This document contains no calculations or measurements, only machine-learned estimates of what each named method would give. Some random noise has been added.

Method: surrogate HSE06; property: E_bind (energy released on pairing) for neutral defects; structure: the gallium–zinc complex (Ga_Zn–Zn_i) in zinc-blende ZnTe; value: about 0.52 eV.
When boron substituting for Mo with the Na_Mo substitutional defect as its nearest neighbour in single-layer MoS2 is treated with surrogate HSE06, the complex binding energy (sum of the two neutral formation energies minus that of the neutral pair) is 1.7 eV.
Our surrogate HSE06 estimate of the complex binding energy (neutral defects, positive if bound) for germanium-site niobium complexed with a silver interstitial defect in α-quartz GeO₂ is 0.9 eV.
Using surrogate HSE06, we find that the binding energy (positive if they attract) (between neutral defects) for the Ru$_{i}$–Co$_{i}$ complex in cubic CdTe is about 1.9 eV.
The surrogate HSE06 prediction for the binding energy for neutral pair from neutral constituents (isolated defects minus complex) of P on Hf's site next to Si on O's site in monoclinic HfO2 (P21/c) is 5.59 eV.
Surrogate HSE06 | the barium-on-Mo substitution and substitutional carbon on the Mo site on neighbouring sites in single-layer MoS2 (remark: all defects neutral) | defect-pair binding energy | about 2.1 eV
Going by surrogate HSE06, the binding energy (neutral defects, isolated defects minus complex) for a defect pair of Br substituting for O and an interstitial W atom (Br_O–W_i) in ferroelectric orthorhombic HfO2 should be -0.6 eV.
The binding energy (positive if they attract) (between neutral defects) obtained with surrogate HSE06 for a defect pair of N-site Ta and N-site Bi (TaN–BiN) in sinoite (Si2N2O) is 1.26 eV.
For a system consisting of a pair made of Cu in an interstitial position and interstitial O (Cu_i–O_i) in hexagonal La2O3 (P-3m1), the surrogate HSE06 binding energy (positive if they attract) (between neutral defects) is 3.35 eV.
